Calculated results with some random noise added

With approximate HSE06, we obtain for La in place of one Hf atom next to a H interstitial in HfZrO4 (space group Pc) (an ordered alloy) a binding energy for all-neutral constituents of 4.63 eV. Calculations on a Sc_Hf substitution beside S substituting for O in monoclinic HfO2 with approximate HSE06 (remark: S_O–Sc_Hf(+5) may not be converged; the host may rearrange around S_O(+6); S_O(+6) may not be converged; a level of S_O–Sc_Hf may be missing) yield a binding energy of the complex formed via S_O(+6) + Sc_Hf(-1) → S_O–Sc_Hf(+5) of 1.69 eV. With approximate HSE06, we obtain for the C_As-S_As pair in zinc-blende GaAs a complex binding energy with E_F at the valence band's top of 0.32 eV. With approximate HSE06, we obtain for the Al_Si-O_C complex in 4H-SiC a E_B (neutral) of 3.7 eV. Calculations on the nearest-neighbour pair of the Ga_Zn substitutional defect and a single Sn atom replacing In in crystalline InGaZnO4, with Ga and Zn ordered in rows with approximate HSE06 yield a neutral complex dissociation energy of 0.4 eV. With approximate HSE06, we obtain for substitutional In on the Si site next to interstitial O in c-Si a binding energy for all-neutral constituents of 0.31 eV. With approximate HSE06, we obtain for Al on Si's site next to Si on N's site in beta-Si3N4 (remark: Al_Si–Si_N(+4) may not be converged) a fixed-charge binding energy for Al_Si(0) + Si_N(+2) + 2 h⁺ → Al_Si–Si_N(+4) of 3.73 eV. With approximate HSE06, we obtain for the V_Zn defect with a vacant Zn site as its nearest neighbour in B4 ZnO (remark: v_Zn–v_Zn(-4) may not be converged) a pair binding energy (v_Zn(-2) + v_Zn(-2) → v_Zn–v_Zn(-4)) of -1.35 eV. With approximate HSE06, we obtain for a nearest-neighbor pair of interstitial F and Sn on the Si site in α-quartz SiO2 (remark: Sn_Si–F_i can rearrange into a lower defect; F_i can rearrange into a lower defect) a binding energy at E_F = mid-gap of 0.75 eV. Calculations on interstitial H paired with the In_Ga substitutional defect at nearest-neighbour distance in wurtzite GaN with approximate HSE06 yield a complex binding energy for total charge +1 of -0.38 eV. With approximate HSE06, we obtain for the Ti_Al substitutional defect next to the Zr_Al substitutional defect in α-Al2O3 a binding energy with pair and constituents neutral of 1.29 eV. Calculations on the nearest-neighbour configuration of one N atom in an interstitial position and B substituting for Al in wurtzite AlN (space group P63mc) with approximate HSE06 yield a binding energy (positive if they attract) (B_Al(+1) + N_i(+1) → B_Al–N_i(+2)) of 1.27 eV. With approximate HSE06, we obtain for one Si atom in place of a host Ge atom next to substitutional Bi on the Ge site in diamond-cubic Ge a binding energy evaluated at the valence band's top of 0.15 eV. Calculations on C on O's site next to Sn on In's site in bixbyite In2O3 (space group Ia-3) with approximate HSE06 (remark: C_O–Sn_In(+7) has rearranged away from the named sites; C_O–Sn_In(+7) may not be converged; C_O(+6) may not be converged) yield a binding energy of the complex formed via C_O(+6) + Sn_In(+1) → C_O–Sn_In(+7) of -2.47 eV. With approximate HSE06, we obtain for the 1NN complex of the Sr_Zr substitutional defect with Nb substituting for Zr in monoclinic ZrO2 (space group P21/c) a binding energy of the complex formed via Nb_Zr(0) + Sr_Zr(-2) → Nb_Zr–Sr_Zr(-2) of 0.6 eV. With approximate HSE06, we obtain for one C atom in place of a host S atom in the first coordination shell of Se occupying one S site in bulk 2H-MoS2 (remark: C_S–Se_S(-2) has its parts in two layers) a pair binding energy (C_S(-2) + Se_S(0) → C_S–Se_S(-2)) of 0.29 eV. Calculations on a nearest-neighbor pair of a V_W vacancy and a Nb atom occupying a W site in 2H-WSe2 (space group P63/mmc) with approximate HSE06 yield a binding energy (positive if they attract) (Nb_W(-1) + v_W(0) + h⁺ → Nb_W–v_W(0)) of 0.75 eV. With approximate HSE06, we obtain for F on the O sublattice and the O monovacancy side by side in β-Ga2O3 a pair binding energy (F_O(+1) + v_O(+2) → F_O–v_O(+3)) of -0.72 eV. With approximate HSE06, we obtain for the N_O-V_Y complex in C-type Y2O3 a binding energy (positive if they attract) (N_O(+2) + v_Y(0) → N_O–v_Y(+2)) of 5.33 eV. Calculations on Y substituting for La immediately neighbouring the N_O substitutional defect in hexagonal La2O3 (space group P-3m1) with approximate HSE06 (remark: the host may rearrange around N_O–Y_La(+5); N_O–Y_La(+5) may not be converged; the host may rearrange around N_O(+7); N_O(+7) may not be converged) yield a complex binding energy with E_F at the host's own trapped hole's level of -0.08 eV. With approximate HSE06, we obtain for substitutional Ga on the Cd site in the first coordination shell of a vacant Te site in zinc-blende CdTe a binding energy (positive if they attract) (Ga_Cd(+1) + v_Te(+2) → Ga_Cd–v_Te(+3)) of -1.19 eV. Calculations on a complex of Si at a Sc site and Zr replacing a Sc atom in cubic Sc2O3 (space group Ia-3) with approximate HSE06 yield a binding energy (positive if they attract) (Si_Sc(-1) + Zr_Sc(-1) → Si_Sc–Zr_Sc(-2)) of -0.09 eV. With approximate HSE06, we obtain for C on N's site next to O on N's site in orthorhombic Si2N2O (remark: C_N–O_N(0) has rearranged away from the named sites) a neutral complex dissociation energy of 2.88 eV. With approximate HSE06, we obtain for one Mg atom in place of a host Ga atom immediately neighbouring the O_P substitutional defect in zinc-blende GaP (space group F-43m) a complex binding energy, Mg_Ga(-1) + O_P(0) → Mg_Ga–O_P(-1) of 0.64 eV. With approximate HSE06, we obtain for a nearest-neighbor pair of a missing O atom and substitutional Ga on the Mg sublattice in rock-salt MgO a binding energy associated with Ga_Mg(+1) + v_O(+2) → Ga_Mg–v_O(+3) of -0.65 eV. Calculations on substitutional P on the Si sublattice beside B on the Ge site in zinc-blende SiGe (an ordered alloy) with approximate HSE06 (remark: P_Si(+1) can rearrange into a lower defect) yield a binding energy evaluated at the valence band's top of 0.04 eV.